| Crystal | Symmetry | Method | Result |
|---|---|---|---|
| Mo3TeO | P4/mmm, tetragonal | ML-DFT (r2SCAN) | plasma frequency 4.23 eV |
| LiZnTiWO6 | R3, rhombohedral | ML-DFT (r2SCAN) | plasma frequency 2.52 eV |
| Sc2PdGa8 | P4/mmm, tetragonal | ML-DFT (r2SCAN) | plasma frequency 5.32 eV |
| Ba11Cu6Si2Au5 | P4/mmm, tetragonal | ML-DFT (r2SCAN) | plasma frequency 2.30 eV |
| HfCr3B2 | P21/m, monoclinic | ML-DFT (r2SCAN) | plasma frequency 2.54 eV |
| HfTa5Al4Fe3Ni | P-3m1 | ML-DFT (r2SCAN) | plasma frequency 1.88 eV |
| LaCuGa11 | C2/m, monoclinic | ML-DFT (r2SCAN) | plasma frequency 6.20 eV |
| ZrBi | P63/mmc, hexagonal | ML-r2SCAN+rVV10 | plasma frequency 2.94 eV |
| Pd3Cu2Ga | Cmmm, orthorhombic | ML-DFT (r2SCAN) | plasma frequency 5.52 eV |
| LaMgPt4 | F-43m, cubic | ML-DFT (r2SCAN) | plasma frequency 4.23 eV |
| Ga12AuSn3 | Pmmm | ML-DFT (r2SCAN) | plasma frequency 7.31 eV |
| LaNiPdSb2 | P4/nmm | ML-DFT (r2SCAN) | plasma frequency 3.69 eV |
| Nb14WIr | Cmmm, orthorhombic | ML-DFT (r2SCAN) | plasma frequency 6.10 eV |
| Ta2CrN2 | P4/mbm, tetragonal | an ML model of the bands' velocities (r2SCAN, with PBEsol's spin-orbit correction) | plasma energy in r2SCAN 3.24 eV |
| Mn4SnSb3 | P-6m2, hexagonal | ML-DFT (r2SCAN) | plasma frequency 4.17 eV |
| Sc2HfPd3 | Cmmm | ML-DFT (r2SCAN) | plasma frequency 5.48 eV |
| NdMn2Si2 | I4/mmm, tetragonal | ML-DFT (r2SCAN) | plasma frequency 2.28 eV |
| Ca5Zr3Cu2Pd3 | Cmm2 | ML-DFT (r2SCAN) | plasma frequency 2.14 eV |
| Pu2InMoPtW2 | Immm, orthorhombic | ML-DFT (r2SCAN) | plasma frequency 2.33 eV |
| SrLa3Pt8 | P3m1 | ML-DFT (r2SCAN) | plasma frequency 2.79 eV |
| Y4GaB | P4/mmm, tetragonal | ML-DFT (r2SCAN) | plasma frequency 2.49 eV |
| NiCuCd2Zn2 | C2/m, monoclinic | ML-DFT (r2SCAN) | plasma frequency 6.21 eV |
| MgPdAg2 | P4/mmm, tetragonal | ML-DFT (r2SCAN) | plasma frequency 6.43 eV |
| Nd2PdPb | Pnma, orthorhombic | ML-DFT (r2SCAN) | plasma frequency 1.57 eV |
| Zn5Ni3Bi2Pt12 | Amm2, orthorhombic | ML-DFT (r2SCAN) | plasma frequency 3.21 eV |
| ThHfC2 | R-3m, rhombohedral | ML-r2SCAN, from the Fermi surface | mean plasma frequency 3.41 eV |
| TiNbCAs | P63mc, hexagonal | ML-DFT (r2SCAN) | plasma frequency 2.67 eV |
| TaIn2Ag | I4/mmm, tetragonal | ML-DFT (r2SCAN) | plasma frequency 4.00 eV |
| AuSnTe2 | Pmm2, orthorhombic | ML-r2SCAN+rVV10 | plasma frequency 5.79 eV |
| Ba10InFeSi4 | P21/c, monoclinic | ML-DFT (r2SCAN) | plasma frequency 0.89 eV |
| Ti6GaN3 | C2/m, monoclinic | ML-DFT (r2SCAN) | plasma frequency 2.51 eV |
| LaCo2Ge2 | P4/nmm, tetragonal | ML-DFT (r2SCAN) | plasma frequency 2.58 eV |